{"compound": "GdSbV2O8", "space_group": "I-4m2, no. 119", "method": "ML-r2SCAN", "predicted band gap with spin-orbit coupling [eV]": 2.06}
{"compound": "Sr3O4", "space_group": "P4_2/mbc, no. 135", "method": "ML-HSE06", "refractive index": 1.77}